Surrogate-model predictions

## cubic SrTl (111) grown on tetragonal strontium hydride chloride (001)
ML-r2SCAN+rVV10 results
remark: this method failed a lab check: work of separation
work of separation per unit area: 0.3 J/m²

## tetragonal titanium trialuminide (001) grown on tetragonal CuBSe2 (101)
ML-r2SCAN+rVV10 results
remark: this method failed a lab check: work of separation
work of separation per unit area: 2.1 J/m²

## hexagonal pentatitanium trisilicide (10-11) grown on rhombohedral antimony triiodide (01-12)
ML-r2SCAN+rVV10 results
remark: this method failed a lab check: work of separation
work of separation per unit area: 2.4 J/m²

## hexagonal vanadium aluminum carbide (10-10) grown on hexagonal LaCu2 (10-10)
ML-r2SCAN+rVV10 results
work of separation per unit area: 2.3 J/m²

## Fd-3m LaRu2(100) on Pm-3m AuZn(111)
ML-r2SCAN+rVV10 results
work of separation per unit area: 2.8 J/m²

## Pn-3m SiC2N4(100) on Fm-3m PbSe(100)
ML-r2SCAN+rVV10 results
work of separation per unit area: 0.5 J/m²

## hexagonal Nb5N6 (0001) grown on tetragonal titanium aluminide (001)
ML-r2SCAN+rVV10 results
work of separation per unit area: 2.1 J/m²

## orthorhombic niobium monoboride (010) grown on pyrochlore bismuth iridate (100)
ML-r2SCAN+rVV10 results
work of separation per unit area: 4.2 J/m²

## tetragonal ditantalum silicide (112) grown on rock-salt indium monotelluride (111)
ML-r2SCAN+rVV10 results
work of separation per unit area: 2.3 J/m²

## CsCl-type LiTl (111) grown on orthorhombic Sr2PdO3 (001)
ML-r2SCAN+rVV10 results
remark: this method failed a lab check: work of separation
work of separation per unit area: 1.2 J/m²

## C15 ScNi2 (110) grown on cubic Ca3BiN (100)
ML-r2SCAN+rVV10 results
remark: this method failed a lab check: work of separation
work of separation per unit area: 1.8 J/m²

## bcc sodium (100) grown on orthorhombic barium metasilicate (001)
ML-r2SCAN+rVV10 results
remark: this method failed a lab check: work of separation
work of separation per unit area: 0.4 J/m²

## bcc sodium (100) grown on tetragonal diiron boride (101)
ML-r2SCAN+rVV10 results
work of separation per unit area: 1.2 J/m²

## hexagonal scandium diboride (10-11) grown on zircon-type hafnium silicate (101)
ML-r2SCAN+rVV10 results
remark: this method failed a lab check: work of separation
work of separation per unit area: 1.7 J/m²

## P-4m2 AlGaAs2(100) [zincblende (110)] on F-43m LiZnP(110)
ML-r2SCAN+rVV10 results
work of separation per unit area: 1.7 J/m²

## cubic indium phosphide (100) grown on tetragonal praseodymium oxychloride (001)
ML-r2SCAN+rVV10 results
work of separation per unit area: 0.5 J/m²